1. Mg5Ta2In3Ir4Au6 in C2, #5: ML-r²SCAN shear modulus G 45.8 GPa
2. cubic Bi4Si3O12(110)/cubic CdSe(100) heterostructure: ML-r²SCAN+rVV10 with HSE06 band edges VBM of Bi4Si3O12 relative to CdSe -1.67 eV
3. bilayer AuRbCl4: ML-r²SCAN+rVV10 (remark: this method failed a lab check) work of separation 0.221 J/m^2
4. two-layer ScSeBr: ML-r²SCAN+rVV10 (remark: this method failed a lab check) work of separation 0.221 J/m^2
5. Mo6ZnSn in Pm-3, #200: ML-r²SCAN bulk modulus 235 GPa
6. BaSc2Os in Cmcm, #63: ML-r²SCAN predicted E_gap 0.00 eV
7. K0.5Ag0.5Ta0.5Nb0.5O3/LaAlO3 on SrTiO3(001): an ML model of a dielectric-dependent hybrid + spin-orbit coupling (remark: this method failed a lab check) CBM of LaAlO3 relative to K0.5Ag0.5Ta0.5Nb0.5O3 2.08 eV
8. Ca3Cr(BO3)3 in R-3, #148: ML-HSE06 predicted E_gap 5.17 eV